Q: What does ML-HSE06 on a learned potential's paths give for migration of the Be interstitial in CaBe$_{7}$Ga$_{8}$Si$_{8}$N$_{24}$ (P$\bar{1}$) (ion charge: 2, path: the easiest)?
A: The E$_{mig}$ is 1.14 eV.

Task: estimate the ML-r2SCAN+rVV10 with HSE06 band edges result for Fm-3m SrCl2(111) on P3121 GaPO4(10-10), fit 2.
Answer: barrier height for holes going from the film to the substrate 2.41 eV

Q: What does ML-r²SCAN give for Na$_{4}$Li$_{2}$Ti$_{3}$Si$_{9}$O$_{27}$ (P$\bar{1}$) (at 300 K)?
A: The monoisotopic lattice thermal conductivity is 1.85 W/m·K.

Q: What does ML-r2SCANh give for ZnInNS (Pmn2$_{1}$) (remark: without LO-TO splitting)?
A: The highest phonon wavenumber at q = 0 (without LO–TO splitting) is 550 1/cm.

Q: What does ML-HSE06 + SOC give for the interface of In$_{0.1875}$Al$_{0.0625}$Ga$_{0.75}$As with Mg$_{0.375}$Zn$_{0.625}$Se, pseudomorphic on GaAs(110) (remark: this method failed a lab check)?
A: The barrier height for electrons going from the first layer to the second layer is 0.25 eV.

Task: estimate the ML-r2SCAN+rVV10 result for hexagonal boron nitride (0001)/rhombohedral thallium(I) oxide (0001) (remark: this method failed a lab check).
Answer: ideal work of separation 0.31 J/m²

Task: estimate the ML-r²SCAN result for Ta$_{3}$NbGa$_{2}$C$_{2}$ (P3m1).
Answer: resistivity ρ at 300 K 21.8 μΩ·cm

Q: What does ML-r²SCAN give for Zr and Ni on each other's sites in Sr$_{3}$Ni$_{4}$Zr$_{4}$ (Immm) (charge: 0)?
A: The energy cost of swapping two nearby atoms is 1.72 eV.

Q: What does ML-HSE06 give for B$_{2}$S$_{3}$ (R$\bar{3}$)?
A: The predicted bandgap energy is 2.99 eV.

Q: What does ML-r2SCAN with HSE06's shift give for a-(Ta$_{2}$O$_{5}$)$_{0.893}$(P$_{2}$O$_{5}$)$_{0.049}$(GeO$_{2}$)$_{0.058}$ (remark: a learned potential made the glass; this method failed a lab check)?
A: The predicted Tauc gap is 4.69 eV.

Q: What does ML-GGA-PBEsol give for the (101) face of CuSi$_{2}$B (P4$_{2}$/nmc)?
A: The surface formation energy is 1.38 J/m².

Task: estimate the ML-r²SCAN result for the (111) face of Ca$_{6}$Mg$_{5}$Zn (Cmmm).
Answer: surface formation energy 0.68 J/m²

Q: What does ML-DD-RSH-CAM give for a Ni interstitial (Ni$_\text{i}$) in NiCr$_{2}$S$_{4}$ (C2/m) (remark: further charges may be stable)?
A: The trap level E$_{t}$ − E$_{v}$ (0/+1) is 1.38 eV.

Task: estimate the ML-r2SCAN+rVV10 with HSE06 band edges result for aluminum(111)/scheelite-type YLF(112).
Answer: n-type Schottky barrier height 3.26 eV

Task: estimate the ML-r²SCAN result for a ScNi/Ga$_{2}$AsSb(110) stack.
Answer: γ$_{int}$ -0.48 J/m²

Task: estimate the ML-DD-RSH-CAM result for a vanadium monovacancy (v$_\text{V}$) in LiNbVCuSe$_{2}$S$_{2}$ (Pmma) (remark: further charges may be stable).
Answer: trap level E$_{t}$ − E$_{v}$ (−1/0) 0.34 eV

Q: What does ML-HSE06 + SOC give for the interface of Ga$_{0.25}$In$_{0.75}$As with Ga$_{0.3125}$Al$_{0.6875}$Sb, pseudomorphic on GaAs$_{0.0625}$P$_{0.9375}$(001) (remark: this method failed a lab check)?
A: The barrier height for holes going from the first layer to the second layer is -0.60 eV.

Q: What does ML-r²SCAN give for a dilute Sc solute in bct In?
A: The impurity solution energy relative to its pure element is -0.90 eV.

Task: estimate the ML-r²SCAN result for a neutral Li vacancy in K5Li2Te2 (P4/nmm) (Li-rich).
Answer: formation energy E$_{f}$ 0.48 eV

Q: What does ML-r2SCAN+rVV10 give for ZnInAsSe (R3m)?
A: The K$_{0}$ is 61 GPa.

Q: What does ML-r²SCAN give for the (110) face of ZnCO$_{3}$·5H$_{2}$O (P1) (from the bulk band edges)?
A: The IP is 6.73 eV.

Q: What does ML-r²SCAN give for AgBiZrS$_{4}$ (Imma)?
A: The electron band mass is 0.51 m₀.

Task: estimate the ML-r2SCAN+U and HSE06 result for CrTiNbO6 (P42nm).
Answer: ε$_{s}$ 50.6

Q: What does ML-r2SCAN+rVV10 give for RbAuPuS$_{3}$ (Cmcm)?
A: The electron band mass is 8.5 m₀.